These calculated values have been blurred a little, so none is exact

Task: estimate the approximate HSE06 result for Nb on Zr's site next to Sr on Zr's site in monoclinic ZrO2 (P21/c) (remark: the host may rearrange around Nb_Zr–Sr_Zr(+1)).
Answer: E(+/−) - E_VBM 1.38 eV

Q: What does approximate HSE06 give for substitutional B on the Si site neighboring substitutional S on the C site in 4H-SiC?
A: The E(+/0) - E_VBM is 3.43 eV.

Task: estimate the approximate HSE06 result for a vacancy of Mg next to a vacancy of O in MgO (Fm-3m).
Answer: E(0/−) - E_VBM 4.47 eV

Task: estimate the approximate HSE06 result for substitutional O on the N site neighboring substitutional O on the N site in β-Si3N4 (P63/m) (remark: the host may rearrange around O_N–O_N(-2); some electrons of O_N–O_N(-3) may be the host's own).
Answer: E(2−/3−) - E_VBM 5.75 eV

Q: What does approximate HSE06 give for substitutional F on the O site neighboring substitutional F on the O site in wurtzite BeO (remark: F_O–F_O(-3) may not be converged; F_O–F_O(-4) may not be converged; the host may rearrange around F_O–F_O(-4))?
A: The E(3−/4−) - E_VBM is 8.72 eV.

Q: What does approximate HSE06 give for C on O's site next to a vacancy of O in monoclinic HfO2 (P21/c)?
A: The E(−/2−) - E_VBM is 4.97 eV.

Task: estimate the approximate HSE06 result for substitutional N on the O site neighboring substitutional N on the O site in zircon-type HfSiO4.
Answer: E(0/2−) - E_VBM 3.41 eV

Q: What does approximate HSE06 give for substitutional Ge on the Al site neighboring substitutional Si on the Al site in w-AlN?
A: The E(0/2−) - E_VBM is 5.15 eV.

Q: What does approximate HSE06 give for substitutional S on the N site neighboring a N vacancy in alpha-GaN?
A: The E(+/0) - E_VBM is 2.39 eV.

Task: estimate the approximate HSE06 result for As on Ge's site next to S on Ge's site in diamond-cubic Ge (Fd-3m) (remark: at or just beyond a band edge in HSE06).
Answer: E(+/−) - E_VBM 0.66 eV

Task: estimate the approximate HSE06 result for C on O's site next to Hf on Al's site in alpha-Al2O3 (R-3c).
Answer: E(+/0) - E_VBM 2.98 eV

Task: estimate the approximate HSE06 result for a substitutional Bi atom neighboring the Si self-interstitial in diamond cubic Si (Fd-3m).
Answer: E(0/−) - E_VBM 0.5 eV